Machine-learning estimates, not calculations

monoclinic HfO2, complex of one Y atom in place of a host Hf atom and the N_i defect at nearest-neighbour separation; estimated HSE06 (remark: shallow levels aren't counted); transition level above valence band (-2/-4) 3.91 eV